Compound; Space group; Functional; Density of states at the Fermi level [per eV per atom]
La3Co4Ga2; C2/m; ML-r2SCAN; 0.66
Mg-Zr-Ir compound MgZrIr3; Cmcm, no. 63; ML-r2SCAN; 0.59
Ti-Mn-Co compound Ti4MnCo3; Im-3m, no. 229; ML-r2SCAN; 0.47
Fe2CoNi3Bi2C2; C2/m, no. 12; ML-r2SCAN; 0.44
Zr-Nb-W compound ZrNb14W; Cmmm, no. 65; ML-r2SCAN; 1.3
ZrFeSn2; Cmcm; ML-r2SCAN; 0.44
Sr-Ir-Ga compound Sr3Ir4Ga7; C2/m, no. 12; ML-r2SCAN; 0.41
Nb-Rh-Sn compound NbRh4Sn6; I-42m, no. 121; ML-r2SCAN; 0.41
Sr-Pd-Ga compound SrPdGa3; I4mm, no. 107; ML-r2SCAN; 0.39
Mg2InAs; Cmcm; ML-r2SCAN; 0.19
gold gallium boride (AuGaB); C2/m, no. 12; ML-r2SCAN; 0.21
Mo-Mn-Ni compound MoMnNi6; Fmmm, no. 69; ML-r2SCAN; 0.7
Mg-Nb-Zn-Sn compound MgNb12Zn3Sn2; C2/m, no. 12; ML-r2SCAN; 0.9
zirconium copper silicide (Zr2Cu3Si); P6_3/mmc, no. 194; ML-r2SCAN; 0.50
niobium beryllium boride (Nb2BeB2); P4/mbm, no. 127; ML-r2SCAN; 0.26
Gd-Ta compound Gd2Ta; Pnma, no. 62; ML-r2SCAN; 0.9
NdY3Mg15Ge2; P4/mmm; ML-r2SCAN; 0.45
Y-Hf-Al compound Y3HfAl8; R3m, no. 160; ML-r2SCAN; 0.41
Sc2La2Ge2C; I4/mmm; ML-r2SCAN; 0.07
Zr-Ni-Zn compound Zr6NiZn5; Immm, no. 71; ML-r2SCAN; 0.47
Lu-Ir-Mn compound Lu8IrMn3; P6_3mc, no. 186; ML-r2SCAN; 0.67
Ag-Au-Ga compound Ag6Au3Ga; P2_1/m, no. 11; ML-r2SCAN; 0.26
tantalum copper arsenide (Ta4CuAs4); I4/m, no. 87; ML-r2SCAN; 0.31
Co12O16(AsO4); I23, no. 197; ML-r2SCAN; 0.26
Cu-Zn-Ga compound Cu5Zn5Ga2; R-3m, no. 166; ML-r2SCAN; 0.22
Sm2Mg2Ag2SnSb3; Pmm2; ML-r2SCAN; 0.22
Ga-Co-Cu compound Ga6CoCu; I4/mmm, no. 139; ML-r2SCAN; 0.32
La-Ag-Zn compound La2AgZn; Pm, no. 6; ML-r2SCAN; 0.8
Sn4GeSeS; Cmcm; ML-r2SCAN; 0.13
Nb4Te12PdPt; C2/m, no. 12; ML-r2SCAN+rVV10; 0.28
Hf6TaNb2Zn2Ga4; Imm2, no. 44; ML-r2SCAN; 0.68
lanthanum copper arsenide (La2CuAs3); Pmm2, no. 25; ML-r2SCAN; 0.28